Neural-network predictions for real and hypothetical materials.

crystal & functional & volumetric mass density [g/cm3] \\
\hline
amorphous Y12.3Ta11.6Si6.5Al3.7O65.9 & an ML model of a learned potential & 5.47 \\
amorphous silicon-arsenic-tellurium (13 at.% Si, 34 at.% As and 53 at.% Te) & an ML model of a learned potential & 4.89 \\
amorphous germanium-silicon-antimony-tellurium (10 at.% Ge, 13 at.% Si, 10 at.% Sb and 67 at.% Te) & an ML model of a learned potential & 5.11 \\
amorphous Si86La14 oxide & an ML model of a learned potential & 2.75 \\
amorphous La23Si14.1O62.8 & an ML model of a learned potential & 5.06 \\
amorphous Si33.1Sr2.5O56.1N8.4 & an ML model of a learned potential & 2.51 \\
amorphous Sb47Y31Al22 oxide & an ML model of a learned potential & 4.56 \\
amorphous Al23.2Mg7.3La6.5Si3.7O59.3 & an ML model of a learned potential & 3.58 \\